Estimated by a model fitted to DFT

* o-HfO<sub>2</sub> (Pca2<sub>1</sub>, no. 29), S<sub>O</sub>–Ti<sub>Hf</sub> pair: ML-predicted HSE06 E<sub>b</sub> (positive = bound) for Fermi level in the middle of the gap 0.79 eV
* Si, Fe<sub>i</sub>–H<sub>i</sub> pair: estimated HSE06 E<sub>b</sub> (positive = bound) for Fe<sub>i</sub><sup>+</sup> + H<sub>i</sub><sup>-</sup> → (Fe<sub>i</sub>–H<sub>i</sub>)<sup>0</sup> 1.53 eV
* θ-Al<sub>2</sub>O<sub>3</sub>, La<sub>Al</sub>–V<sub>Al</sub> pair: estimated HSE06 E<sub>b</sub> (positive = bound) for Fermi level at the valence band maximum 0.94 eV
* 4H-SiC (P6<sub>3</sub>mc, no. 186), Co<sub>i</sub>–Ni<sub>i</sub> pair: ML-predicted HSE06 E<sub>b</sub> (positive = bound) for Co<sub>i</sub><sup>2+</sup> + Ni<sub>i</sub><sup>+</sup> → (Co<sub>i</sub>–Ni<sub>i</sub>)<sup>3+</sup> -0.51 eV